Estimates, from a fitted model

# ML-estimated stiffness coefficient C33 [GPa]; ML-estimated volume per atom [Å³]; ML-estimated heat conductivity [W/m·K]
Ni0.85Rh0.15: 299, 11.44, 90
Lu3AlO6: 289, 12.54, 4.97
Sn0.98Tl0.02: 80, 28.0, 34.3
tetragonal Ta5In3 [I4/mcm]: 266, 19.22, 9.6
GeO: 58, 15.04, 6.4
Mg2Br3F7: 65, 16.55, 1.75
LaSmNbBrO5: 141, 15.66, 1.76
MgBi: 58, 29.1, 16.2
GaC3: 108, 13.01, 44.1
CeIn5Ru: 141, 23.1, 26.3
HoNi2Br2C: 70, 19.36, 3.30
FeC0.5Si0.5O3: 166, 10.45, 2.93